Estimates for ideal, clean interfaces

We ran ML-r2SCAN+rVV10 on Fm-3m InTe(100) on Fm-3m CaSe(100) (remark: this method failed a lab check: work of separation) and found that its separation work is 0.67 J/m2. We ran ML-r2SCAN+rVV10 on CrB-type nickel monoboride (111)/monoclinic zinc metavanadate (001) (remark: this method failed a lab check: work of separation) and found that its separation work is 0.87 J/m2. We ran ML-r2SCAN+rVV10 on Pm-3m HfRu(110) on Fm-3m ScB12(111) and found that its separation work is 5.34 J/m2. When tetragonal titanium trialuminide (101)/hexagonal carbon(0001) is calculated with ML-r2SCAN+rVV10, the separation work is 0.52 J/m2. We ran ML-r2SCAN+rVV10 on P42/mnm RuO2(101) on Pm-3m VRh3(111) and found that its separation work is 3.4 J/m2. When CuZn(110)/tetragonal zirconia-type zirconia(001) is calculated with ML-r2SCAN+rVV10 (remark: this method failed a lab check: a work of adhesion's change between two substrates), the ideal work of separation (W_sep) is 0.67 J/m2. When cubic cobalt monosilicide (110)/tetragonal silver aluminum selenide (101) is calculated with ML-r2SCAN+rVV10 (remark: this method failed a lab check: work of separation), the separation work is 1.2 J/m2. We ran ML-r2SCAN+rVV10 on hexagonal boron nitride (0001)/cubic ScPdSb(110) and found that its separation work is 0.37 J/m2. We ran ML-r2SCAN+rVV10 on monoclinic Hf₂Te(001)/tetragonal HfSiS(001) and found that its separation work is 0.88 J/m2. We ran ML-r2SCAN+rVV10 on 1T'-MoTe₂(001)/rhombohedral boron subarsenide (011̄2) (remark: this method failed a lab check: work of separation) and found that its separation work is 0.67 J/m2. When P42/mnm Ti2N(110) on Cmcm La3TaO7(110) is calculated with ML-r2SCAN+rVV10 (remark: this method failed a lab check: work of separation), the separation work is 2.54 J/m2. We ran ML-r2SCAN+rVV10 on tetragonal hafnium dihydride (112)/cubic ScPt₃(100) and found that its separation work is 3.87 J/m2.